Note: every value here is a machine-learned estimate of the named method's result; none was calculated or measured. Some random noise has been added.

Modelling silicon containing the Ta_i defect attached to a vacant site bordered by three In in substitutional positions with estimated HSE06, one finds that the interstitial trapping energy (energy before capture minus energy after, neutral charge states throughout) is about 1.6 eV.
Modelling H on the Ge sublattice adjacent to Zr at a site normally held by Ge in SiGe with estimated HSE06, one finds that the neutral binding energy (referenced to the two isolated neutral defects, positive if pairing is favoured) is about 2.2 eV.
Density functional theory with estimated HSE06 puts the neutral complex binding energy for substitutional Sn on the Ge site adjacent to one vanadium atom in an interstitial position in SiGe, ordered as zinc blende (the real alloy is random) at 0.59 eV.
Going by estimated HSE06, the attachment energy (one extra neutral interstitial joining a neutral cluster, positive if bound) for the defect in Ge made by adding the Cr_i defect to the In3V cluster should be 1.86 eV.
Our estimated HSE06 estimate of the pair stabilization energy (energy saved by combining two neutral defects into a neutral complex) for the Li interstitial in the first coordination shell of a single Bi atom replacing Si in Si (Fd-3m) is 0.4 eV.
In this work, the pair dissociation energy (energy needed to split the neutral pair into isolated neutral defects) for a defect pair in Ge (Fd-3m) with In occupying one Ge site next to Pd at an interstitial site at the estimated HSE06 level is 1.25 eV.
At the estimated HSE06 level, the neutral binding energy (referenced to the two isolated neutral defects, positive if pairing is favoured) for Pd at an interstitial site and a substitutional F atom on neighbouring sites in Si is 3.0 eV.
Entry for the Br-on-Si substitution and the C-on-Si substitution in adjacent positions in the SiGe lattice: estimated HSE06 neutral-pair binding energy (positive when the pair is more stable than its separate neutral parts) = 1.0 eV.
Using estimated HSE06, we find that the pair binding energy (neutral charge states, negative if unbound) for substitutional Co immediately neighbouring the Ta_Ge substitutional defect in Ge is 1.9 eV.
System: the Ga2Al2V cluster in Si (Fd-3m); functional: estimated HSE06; vacancy-dopant cluster binding energy (amount by which the neutral cluster lies below all its isolated neutral parts): 5.2 eV.
Density functional theory with estimated HSE06 puts the neutral-pair binding energy (positive when the pair is more stable than its separate neutral parts) for a single vacancy and Ca on the Ge sublattice on neighbouring sites in germanium at about 2.6 eV.
According to estimated HSE06, the capture energy (drop in energy on adding one neutral interstitial to the neutral cluster) for one Zr atom in an interstitial position added to a complex of one vacancy and four In on adjoining lattice sites in Si (Fd-3m) equals about 1.49 eV.
The short answer is that the estimated HSE06 pair stabilization energy (energy saved by combining two neutral defects into a neutral complex) for substitutional Nb on the Ge site with interstitial S as its nearest neighbour in SiGe is 2.66 eV.
Going by estimated HSE06, the total complex binding energy (summed formation energies of the neutral constituents minus that of the neutral cluster) for the dopant-decorated vacancy SSb3V in silicon should be 7.4 eV.
Checked the estimated HSE06 neutral-state binding energy for SiGe with Cu occupying one Ge site sitting right next to the Cr_i defect and got 2.21 eV.
This section concerns one Mn atom in an interstitial position as a nearest neighbour of the Mo_i defect in germanium, whose pairing energy (isolated neutral defects minus neutral pair, positive if bound) in estimated HSE06 is about 2.0 eV.
